LaIr5 on c-BN(110)
functional: ML-r²SCAN with HSE06 band edges
remark: this method failed a lab check
barrier height ΦBn: 2.64 eV

TaS2 on a GaSb (110) substrate
functional: ML-r²SCAN with HSE06 band edges
remark: this method failed a lab check
barrier height ΦBn: 0.36 eV

Zn on a diamond (110) substrate
functional: ML-r²SCAN with HSE06 band edges
remark: this method failed a lab check
barrier height ΦBn: 4.19 eV

BaGe on a β-Ga2O3 (100) substrate
functional: ML-r²SCAN with HSE06 band edges
remark: this method failed a lab check
barrier height ΦBn: -0.03 eV

V5Si3 on a ZnO (0001) substrate
functional: ML-r²SCAN with HSE06 band edges
remark: this method failed a lab check
barrier height ΦBn: -0.67 eV

V3Pt on a Si (110) substrate
functional: ML-r²SCAN with HSE06 band edges
remark: this method failed a lab check
barrier height ΦBn: 0.53 eV

PdSb2 on an α-Ga2O3 (0001) substrate
functional: ML-r²SCAN with HSE06 band edges
remark: this method failed a lab check
barrier height ΦBn: 1.88 eV

YGa2 on CdTe(001)
functional: ML-r²SCAN with HSE06 band edges
remark: this method failed a lab check
barrier height ΦBn: 0.25 eV